{"compound": "Ni2B/Si (001) interface, with Mg segregation", "method": "ML-r2SCAN meta-GGA", "interface energy [J/m²]": 0.48}
{"compound": "Ta5Si3/F-terminated diamond (111) interface", "method": "ML-r2SCAN meta-GGA", "interface energy [J/m²]": -3.09}
{"compound": "Lu3Si5/InAlP2 (001) interface", "method": "ML-r2SCAN meta-GGA", "interface energy [J/m²]": -0.10}
{"compound": "Er/CdZnTe2 (001) interface", "method": "ML-r2SCAN meta-GGA", "interface energy [J/m²]": -1.87}
{"compound": "Pt2Te3 on AlN(10-10)", "method": "ML-r2SCAN meta-GGA", "interface energy [J/m²]": 2.24}
{"compound": "Ta2C/Ga2AsP (110) interface", "method": "ML-r2SCAN meta-GGA", "interface energy [J/m²]": 1.18}
{"compound": "ZrGe/H-terminated diamond (110) interface", "method": "ML-r2SCAN meta-GGA", "interface energy [J/m²]": 0.66}
{"compound": "Ca5Ge3/InGaAs2 (110) interface", "method": "ML-r2SCAN meta-GGA", "interface energy [J/m²]": -0.53}
{"compound": "YIr2/In2AsP (001) interface", "method": "ML-r2SCAN meta-GGA", "interface energy [J/m²]": 0.24}
{"compound": "Au3Cu/InAs (110) interface", "method": "ML-r2SCAN meta-GGA", "interface energy [J/m²]": 0.56}
{"compound": "TaIr/CdSe (0001) interface", "method": "ML-r2SCAN meta-GGA", "interface energy [J/m²]": 1.05}
{"compound": "Ta2Si/GaSb (001) interface", "method": "ML-r2SCAN meta-GGA", "interface energy [J/m²]": 1.41}
{"compound": "ZrPt3/AlSb (001) interface", "method": "ML-r2SCAN meta-GGA", "interface energy [J/m²]": 0.30}
{"compound": "ScRh3/ZnSe (001) interface", "method": "ML-r2SCAN meta-GGA", "interface energy [J/m²]": -0.03}
{"compound": "PtIn2/Si (001) interface, with Au segregation", "method": "ML-r2SCAN meta-GGA", "interface energy [J/m²]": 0.81}
{"compound": "ScIn3 on In2AsP(110)", "method": "ML-r2SCAN meta-GGA", "interface energy [J/m²]": 0.30}
{"compound": "Ti/AlP (110) interface", "method": "ML-r2SCAN meta-GGA", "interface energy [J/m²]": -0.80}
{"compound": "PtSb/In2AsP (001) interface", "method": "ML-r2SCAN meta-GGA", "interface energy [J/m²]": 0.58}
{"compound": "Sb on InAlAs2(110)", "method": "ML-r2SCAN meta-GGA", "interface energy [J/m²]": 0.56}
{"compound": "Mg2Cu/β-Ga2O3 (001) interface", "method": "ML-r2SCAN meta-GGA", "interface energy [J/m²]": -3.11}
{"compound": "Sc/AlGaN2 (10-10) interface", "method": "ML-r2SCAN meta-GGA", "interface energy [J/m²]": -3.89}
{"compound": "PdSn on CdSe(0001)", "method": "ML-r2SCAN meta-GGA", "interface energy [J/m²]": 0.75}
{"compound": "Hf2Si on InAlAs2(001)", "method": "ML-r2SCAN meta-GGA", "interface energy [J/m²]": 0.51}
{"compound": "NbCrN on BAs(110)", "method": "ML-r2SCAN meta-GGA", "interface energy [J/m²]": 0.70}
{"compound": "Ta3B4/AlN (0001) interface", "method": "ML-r2SCAN meta-GGA", "interface energy [J/m²]": 2.70}
{"compound": "K/c-BN (001) interface", "method": "ML-r2SCAN meta-GGA", "interface energy [J/m²]": 4.19}
{"compound": "MoB/GaN (0001) interface", "method": "ML-r2SCAN meta-GGA", "interface energy [J/m²]": 2.25}
{"compound": "Na on CdTe(001)", "method": "ML-r2SCAN meta-GGA", "interface energy [J/m²]": -2.57}
{"compound": "YNi/BeTe (110) interface", "method": "ML-r2SCAN meta-GGA", "interface energy [J/m²]": -0.94}
{"compound": "AuCu on 4H-SiC(0001)", "method": "ML-r2SCAN meta-GGA", "interface energy [J/m²]": 1.59}
{"compound": "PdCu3/BP (110) interface", "method": "ML-r2SCAN meta-GGA", "interface energy [J/m²]": 1.57}
{"compound": "Mo5Si3/In2AsP (110) interface", "method": "ML-r2SCAN meta-GGA", "interface energy [J/m²]": 1.48}